# A fitted model's guesses (not calculations)

1. interface between Nb(110) and Ca-terminated orthorhombic perovskite-type CaSnO3(010): ML-r2SCAN+rVV10 with HSE06 band edges electron barrier -0.04 eV
2. interface between Cu(001) and orthorhombic perovskite-type NaTaO3(010): ML-r2SCAN+rVV10 with HSE06 band edges electron barrier 0.40 eV
3. Pd(001) on ScPO4(100) (zircon structure): ML-r2SCAN+rVV10 with HSE06 band edges electron barrier 2.61 eV
4. interface between Cr(110) and rock salt-type NaF(001): ML-r2SCAN+rVV10 with HSE06 band edges electron barrier 3.02 eV
5. interface between Sn(100) and Ca-terminated orthorhombic perovskite-type CaZrO3(010): ML-r2SCAN+rVV10 with HSE06 band edges electron barrier 1.70 eV
6. interface between Al(001) and scheelite-type SrMoO4(001): ML-r2SCAN+rVV10 with HSE06 band edges electron barrier 0.57 eV
7. Fe(110) on NaTaO3(120) (orthorhombic perovskite structure): ML-r2SCAN+rVV10 with HSE06 band edges electron barrier 0.13 eV
8. interface between Cu3Au(111) and In2O3(110) (bixbyite type): ML-r2SCAN+rVV10 with HSE06 band edges electron barrier 0.09 eV
9. interface between Au(111) and thortveitite-type Y2Si2O7(111): ML-r2SCAN+rVV10 with HSE06 band edges electron barrier 3.40 eV
10. Al(111) on LaPO4(010) (monazite structure): ML-r2SCAN+rVV10 with HSE06 band edges electron barrier 2.75 eV
11. Sb(0001) on Li2O(110) (antifluorite structure): ML-r2SCAN+rVV10 with HSE06 band edges electron barrier 4.51 eV
12. Bi(0001) on Si-ended La2SiO5(010) (X1 oxyorthosilicate structure): ML-r2SCAN+rVV10 with HSE06 band edges electron barrier 2.64 eV
13. interface between CuZn(110) and B-type pentoxide-type Nb2O5(111): ML-r2SCAN+rVV10 with HSE06 band edges electron barrier 0.49 eV
14. interface between Al3Sc(111) and olivine-type Mg2SiO4(100): ML-r2SCAN+rVV10 with HSE06 band edges electron barrier 2.78 eV
15. Re(0001) on SiO2(101) (α-cristobalite structure): ML-r2SCAN+rVV10 with HSE06 band edges electron barrier 3.67 eV
16. interface between Ta(110) and fluorite-type PbF2(111): ML-r2SCAN+rVV10 with HSE06 band edges electron barrier 2.26 eV
17. interface between Co(0001) and valentinite-type Sb2O3(100): ML-r2SCAN+rVV10 with HSE06 band edges electron barrier 1.16 eV
18. Cu3Au(111) on YVO4(100) (zircon structure): ML-r2SCAN+rVV10 with HSE06 band edges electron barrier 0.42 eV
19. interface between Cu(001) and olivine-type Mg2SiO4(100): ML-r2SCAN+rVV10 with HSE06 band edges electron barrier 3.30 eV
20. Ni(001) on CaF2(110) (fluorite structure): ML-r2SCAN+rVV10 with HSE06 band edges electron barrier 4.11 eV
21. interface between Ir(001) and Sn-terminated orthorhombic perovskite-type SrSnO3(010): ML-r2SCAN+rVV10 with HSE06 band edges electron barrier 1.37 eV
22. interface between Ga(010) and fluorite-type SrF2(111): ML-r2SCAN+rVV10 with HSE06 band edges electron barrier 3.47 eV
23. interface between Zn(0001) and rutile-type MgF2(101): ML-r2SCAN+rVV10 with HSE06 band edges electron barrier 2.88 eV
24. interface between Ni(001) and rock salt-type KBr(110): ML-r2SCAN+rVV10 with HSE06 band edges electron barrier 1.86 eV
25. interface between TiN(001) and rock salt-type BaO(001): ML-r2SCAN+rVV10 with HSE06 band edges electron barrier 0.32 eV
26. interface between Mo(110) and Sr-terminated orthorhombic perovskite-type SrSnO3(010): ML-r2SCAN+rVV10 with HSE06 band edges electron barrier -0.13 eV
27. interface between Li(110) and wurtzite-type AlN(10−10): ML-r2SCAN+rVV10 with HSE06 band edges electron barrier 2.55 eV
28. interface between Na(110) and Ga2O3(100) (β-gallia type): ML-r2SCAN+rVV10 with HSE06 band edges electron barrier -0.23 eV
29. Zn(0001) on WO3(010) (monoclinic tungsten trioxide structure): ML-r2SCAN+rVV10 with HSE06 band edges electron barrier 0.12 eV
30. Cd(0001) on Si2N2O(010) (sinoite structure): ML-r2SCAN+rVV10 with HSE06 band edges electron barrier 4.14 eV
31. interface between Cr(110) and scheelite-type CaMoO4(112): ML-r2SCAN+rVV10 with HSE06 band edges electron barrier 0.56 eV
32. Pt(001) on YF3(001) (β-YF3 structure): ML-r2SCAN+rVV10 with HSE06 band edges electron barrier 5.38 eV